Estimates for ideal, clean interfaces

CuGaO2 (01-12) [R-3m] covered by PtP2 (100) [Pa-3] by surrogate r²SCAN+rVV10 → separation work 1.14 J/m2
V3B2 (100) [P4/mbm] covered by Nb2B3 (010) [Cmcm] by surrogate r²SCAN+rVV10 → separation work 5.46 J/m2
LiCl (100) [Fm-3m] covered by Zr2Ni (101) [I4/mcm] by surrogate r²SCAN+rVV10 (remark: this method failed a lab check: work of separation) → separation work 0.64 J/m2
Pm-3m KMgH3(110) on I-42d CuGaSe2(110) by surrogate r²SCAN+rVV10 → separation work 1.06 J/m2